% RbNb$_2$O$_6$: ML-estimated incompressibility = 78 gigapascals